Estimates for ideal, clean interfaces

With ML-estimated r²SCAN+rVV10, we obtain for the hexagonal TaSi2 (0001)/cubic InP (110) interface (remark: this method failed a lab check: work of separation) a work of separation of 1.66 J/m².